monoclinic TlRbTeSe₃ (P2₁/m)
functional: ML-r2SCAN+rVV10
hole eff. mass: 0.85 m_e

cubic Ti₃SbTe (Pm-3m)
functional: ML-r2SCAN
predicted bandgap energy: 0.00 eV

dicalcium nitride–zirconium diselenide monolayer interface
functional: ML-r2SCAN+rVV10
unrelaxed work of separation W_sep: 1.97 J m⁻²

film of cubic lead selenide (110) on trigonal lanthanum oxysulfide (01-11)
functional: ML-r2SCAN+rVV10
remark: this method failed a lab check
work per unit area to separate the interface into two free surfaces: 0.49 J m⁻²